ML estimates (not first-principles results).

ML-r²SCAN gives Pd₄AgP in No. 15 a C66 of 45 GPa.